Estimates from a network trained on simulations for known or invented materials (not simulated directly).

Pd(111)/ML BiOCl by ML-r2SCAN+rVV10 => unrelaxed work of separation 0.61 J/m²
La15Al3Br3N17 [P2/m, #10] by ML-HSE06 => estimated band gap 1.53 eV
amorphous La89Cu11 oxide by ML-r2SCAN+rVV10 (remark: a learned potential made the glass) => density 6.20 g/cm³
K solute in Ru at 800 K by ML-r2SCAN => free energy of segregation to grain boundaries -1.70 eV
BaZrCu2F12 [R-3c] by ML-r2SCAN => hole mass 16.8 m_e
dibarium germanate (Ba2GeO4) [Pnma, #62], Ba vacancy diffusion, ion charge: 2, path: the easiest by ML-HSE06 on a learned potential's paths => migration barrier 1.33 eV
Pd(111)/ML ZrS3 by ML-r2SCAN+rVV10 with HSE06 band edges (remark: this method failed a lab check) => electron barrier 0.43 eV
cubic TiN(100)/M-GdNbO4(110) contact by ML-r2SCAN+rVV10 with HSE06 band edges (remark: this method failed a lab check; 4f levels left out) => electron barrier 0.98 eV
AlP/In0.375Ga0.625As0.5Sb0.5 on InP(001) by ML-HSE06 + spin-orbit coupling (remark: this method failed a lab check) => hole barrier from the first layer into the second -1.18 eV
Zr2GaAgMo2W28 [C2/m], (001) surface by an ML model of the study of adsorption in HSE06 (starting from r2SCAN's structures) => adsorption energy of H by HSE06 -0.48 eV
Ti4Be5Sn3 [Amm2] by ML-r2SCAN => estimated band gap 0.00 eV
V2H on AlN(10-10) by ML-r2SCAN with HSE06 band edges (remark: this method failed a lab check) => electron barrier 2.43 eV
melt-quenched amorphous Si–Y–La–O–N (20.1 at.% Si, 12.1 at.% Y, 8.1 at.% La, 38.2 at.% O and 21.5 at.% N) by an ML model of a learned potential => density 4.45 g/cm³
BiZnInF6 [P312, #149] by ML-HSE06 => estimated band gap 4.18 eV
LaCo2B2 [I4/mmm, #139] by ML-r2SCAN => shear modulus 88 GPa
amorphous Si52Y48 oxynitride with 40% N by an ML model of a learned potential => density 4.11 g/cm³